Surrogate-model predictions

Q: What does ML-predicted HSE06 give for As in interstitial configuration with charge +3 in Al2O3 in C2/m (θ-phase)?
A: The migration barrier is 1.2 eV.

Q: What does ML-predicted r2SCAN give for the +2 state of mobile interstitial Hf in zinc-blende ZnS?
A: The migration barrier is 1.25 eV.

Task: estimate the estimated HSE06 result for Mo on interstitial sites [+2] in Cu2O in Pn-3m (cuprite).
Answer: energy barrier for diffusion (excluding formation) 0.88 eV

Q: What does estimated r2SCAN give for diffusing Sb interstitials carrying total charge -1 in ZrO2 (tetragonal)?
A: The migration barrier is 0.95 eV.

Q: What does ML-predicted HSE06 give for Al migration by the interstitial mechanism in SiGe in F-43m (ordered zinc-blende, charge 0)?
A: The rate-limiting migration barrier is 1.49 eV.

Q: What does ML-predicted HSE06 give for interstitial W atoms with charge 0 in zinc-blende GaAs?
A: The migration enthalpy is 1.27 eV.

Task: estimate the ML-predicted r2SCAN result for W migration by the interstitial mechanism in Y3Al5O12 in Ia-3d (garnet, charge 0).
Answer: long-range migration barrier 1.28 eV

Q: What does ML-estimated HSE06 give for Ga migration by the interstitial mechanism in TiO2 in P42/mnm (rutile, charge +1)?
A: The migration barrier is 0.71 eV.

Q: What does estimated r2SCAN give for Mn substituting Si and migrating via a Si vacancy in NiSi2 (fluorite-type)?
A: The energy barrier for diffusion (excluding formation) is 1.76 eV.

Q: What does ML-r2SCAN give for Pt_Ni bound to a nearest-neighbour Ni vacancy in Ni (fcc)?
A: The migration enthalpy is 1.42 eV.

Task: estimate the ML-HSE06 result for N_int^-3 in rock-salt MgO.
Answer: energy barrier for diffusion (excluding formation) 2.09 eV

Q: What does estimated HSE06 give for diffusing Pt interstitials [+4] in Sc2O3 (bixbyite)?
A: The hopping barrier for long-range diffusion is 2.32 eV.

Task: estimate the ML-predicted r2SCAN result for interstitially diffusing Nb in charge state 0 in bulk 2H-WS2.
Answer: migration barrier 1.43 eV

Task: estimate the ML-predicted r2SCAN result for the +1 state of I on O moving with a neighbouring V_O in In2O3 in Ia-3 (bixbyite).
Answer: hopping barrier for long-range diffusion 2.99 eV

Task: estimate the ML-predicted HSE06 result for interstitial Mo atoms with charge +1 in CaF2 (fluorite-type).
Answer: activation energy for migration 1.82 eV

Task: estimate the ML-predicted r2SCAN result for the 0 state of Se on the F site paired with a F vacancy in YF3 in Pnma (orthorhombic).
Answer: migration enthalpy 1.54 eV

Task: estimate the ML-estimated r2SCAN result for the interstitial Ga atom carrying total charge -1 in WSe2 in P63/mmc (bulk 2H).
Answer: activation energy for migration 1.32 eV

Q: What does estimated r2SCAN give for Au-site Ag with an adjacent Au vacancy in Au (fcc)?
A: The hopping barrier for long-range diffusion is 0.85 eV.

Task: estimate the ML-estimated r2SCAN result for Si migration by the vacancy mechanism in Ge in Fd-3m (diamond-cubic, on Ge's site, paired with a vacancy of Ge, charge 0).
Answer: long-range migration barrier 1.14 eV

Task: estimate the ML-estimated r2SCAN result for migration of interstitial Ag in C in Fd-3m (diamond-cubic, charge +2).
Answer: migration barrier 1.04 eV

Task: estimate the ML-predicted r2SCAN result for the +4 state of diffusing Mn interstitials in hafnon, HfSiO4.
Answer: migration barrier 1.07 eV

Task: estimate the estimated r2SCAN result for the +2 state of Co in interstitial configuration in SiC (3C).
Answer: energy barrier for diffusion (excluding formation) 2.39 eV

Task: estimate the ML-estimated r2SCAN result for As atom at an interstitial site [+1] in YOF (rhombohedral).
Answer: migration barrier 1.43 eV

Q: What does estimated r2SCAN give for Ni_Al with a neighbouring V_Al carrying total charge -2 in wurtzite AlN?
A: The migration energy is 2.46 eV.

Task: estimate the estimated r2SCAN result for Sn(Zn) diffusing via V(Zn) in the -2 charge state in ZnO (wurtzite).
Answer: migration barrier 1.3 eV

Task: estimate the surrogate r2SCAN result for F hopping via vacancies in Cu in Fm-3m (fcc, on Cu's site, paired with a vacancy of Cu).
Answer: hopping barrier for long-range diffusion 0.7 eV

Q: What does surrogate HSE06 give for the +3 state of I_P bound to a nearest-neighbour P vacancy in GaP (zinc-blende)?
A: The diffusion barrier is 2.81 eV.

Q: What does ML-predicted r2SCAN give for diffusing Zn interstitials with charge 0 in β-Si3N4?
A: The activation energy for migration is 0.12 eV.

Task: estimate the ML-predicted r2SCAN result for Y_int in the +3 charge state in rhombohedral LaAlO3.
Answer: energy barrier for diffusion (excluding formation) 2.01 eV

Q: What does ML-predicted r2SCAN give for Sc_Be + V_Be complex in the -1 charge state in BeO (wurtzite)?
A: The migration barrier is 2.28 eV.

Task: estimate the surrogate r2SCAN result for migration of interstitial Ni in GaN in P63mc (wurtzite, charge +1).
Answer: activation energy for migration 0.82 eV

Task: estimate the estimated r2SCAN result for Ag_Ni with a neighbouring V_Ni in orthorhombic NiSi.
Answer: migration barrier 2.41 eV